Surrogate-model predictions

* ZnGa₂O₄ (100) (Fd3̄m) deposited on TaRuSb (100) (F4̄3m): ML-estimated r²SCAN+rVV10 work of separation (WoS) 2.56 J/m2